Estimates from a network trained on simulations for real and hypothetical materials (not simulated directly).

At the ML-HSE06+SOC level, Ge/Si0.03125Ge0.96875 on Si0.75Ge0.25(110) (remark: this method failed a lab check) shows a CBO (second layer relative to the first layer) of 0.0 eV.
According to ML-HSE06+SOC, the InP/In0.4375Al0.4375Ga0.125As heterojunction, strained to GaAs (001) (remark: this method failed a lab check) has a CBO (second layer relative to the first layer) of 0.2 eV.
At the ML-HSE06+SOC level, the Cd0.25Mg0.75Se0.75Te0.25/CdS1−xSex (x = 0.5) heterojunction, strained to Hg0.25Mg0.75Se (001) (remark: this method failed a lab check) shows a CBO (second layer relative to the first layer) of -0.9 eV.
According to ML-HSE06+SOC, the InAs1−xSbx (x = 0.3125)/InxAl1−xAs (x = 0.6875) heterojunction, strained to In0.875Al0.125As (001) (remark: this method failed a lab check) has a CBO (second layer relative to the first layer) of 0.3 eV.
According to ML-HSE06+SOC, the CdxMg1−xS (x = 0.0625)/InN heterojunction, strained to GaAs (001) (remark: this method failed a lab check) has a CBO (second layer relative to the first layer) of -1.6 eV.
At the ML-HSE06+SOC level, the InAs1−xPx (x = 0.6875)/In0.1875Al0.8125As0.5625Sb0.4375 heterojunction, strained to InP (110) (remark: this method failed a lab check) shows a CBO (second layer relative to the first layer) of 0.7 eV.
According to ML-HSE06+SOC, the In0.8125Ga0.1875As0.9375P0.0625/InAs heterojunction, strained to InAs (001) (remark: this method failed a lab check) has a CBO (second layer relative to the first layer) of 0.0 eV.
At the ML-HSE06+SOC level, the GaAs1−xSbx (x = 0.5)/InxAl1−xAs (x = 0.6875) heterojunction, strained to GaAs (001) (remark: this method failed a lab check) shows a CBO (second layer relative to the first layer) of -0.3 eV.
According to ML-HSE06+SOC, the In0.25Ga0.75As0.25Sb0.75/InxAl1−xAs (x = 0.875) heterojunction, strained to In0.25Al0.75As (001) (remark: this method failed a lab check) has a CBO (second layer relative to the first layer) of -0.5 eV.
According to ML-HSE06+SOC, the Si1−xGex (x = 0.625)/Si heterojunction, strained to Ge0.9375Sn0.0625 (001) (remark: this method failed a lab check) has a CBO (second layer relative to the first layer) of -0.5 eV.
At the ML-HSE06+SOC level, the In0.375Ga0.625As0.375Sb0.625/Zn0.0625Cd0.25Mg0.6875Se heterojunction, strained to GaSb (110) (remark: this method failed a lab check) shows a CBO (second layer relative to the first layer) of 0.4 eV.
According to ML-HSE06+SOC, the GaN/MgxZn1−xO (x = 0.1875) heterojunction, strained to GaN (0001) (remark: this method failed a lab check) has a CBO (second layer relative to the first layer) of -0.1 eV.